# Surrogate-model predictions for known or invented materials

cubic YbH₂ was studied in ML-DFT (r2SCAN), where its longitudinal sound speed equals 3.80 km/s.